Cs$_4$YNp$_3$S$_8$ (R-3m); ML-r2SCAN+rVV10; ω$_{LO}$,max at Γ 291 1/cm
InRuGa$_3$ (Pm-3m); ML-r2SCAN; universal anisotropy index A^U 0.70
Cr$_4$AlC$_6$ (Cmmm); ML-r2SCAN; vibrational Helmholtz energy A$_{vib}$ at 50 K 89.6 meV per atom
CaNiAl$_4$SiO$_3$(PO$_4$)$_3$(OH)$_5$ (C2/m); ML-r2SCAN+U shifted to the HSE06 gap; direct-transition absorption coefficient α(589 nm) 0.0 per μm
Al$_{72}$O$_{71}$N$_{24}$S (Cm); ML-r2SCAN; absolute hydrostatic piezoelectric constant d$_h$ 0.56 pC/N
Ag2CdGeSe3S (Cm), at 300 K; ML-r2SCAN; Wigner coherence term as a percentage of total κ$_L$ 28.1
Mo–Ti–Al amorphous alloy (73 at.% Mo, 16 at.% Ti and 11 at.% Al); ML-r2SCAN (remark: a learned potential made the glass); mean coordination number (MCN) 12.8
a-InGaWO$_x$ (In:Ga:W = 53:30:17); ML-r2SCAN+rVV10 (remark: a learned potential made the glass); average bond length 2.032 Å